Neural-network predictions for materials that may not exist:

With ML-r²SCAN, we obtain for the (001) surface plane of TiTa$_{3}$ (#123) a work function of 3.62 eV.